The numbers that follow are not calculations or measurements: all are machine-learned estimates of what the specified method would give. Some random noise has been added.

With the ML-r2SCAN functional, the segregation energy (minimum dopant energy over interface sites minus its energy within the semiconductor) for the C-on-Si substitution where Tm meets SiGe(110) (remark: an idealized interface) works out to about -1.6 eV.
[ML-r2SCAN] The segregation energy for the Au interstitial at the Cd/Si(001) interface (remark: an idealized interface) is about -2.5 eV.
We consider interstitial Ni at the Si(110) face beneath a layer of V (remark: an idealized interface), for which the ML-r2SCAN interface segregation energy (referenced to the dopant inside the semiconductor, negative if the best interface site attracts it) is -2.1 eV.
When a single W interstitial sitting between the Er5Si3 (Mn5Si3 type) film and the Si(001) surface (remark: an idealized interface) is treated with ML-r2SCAN, the bulk-to-interface segregation energy is -2.6 eV.
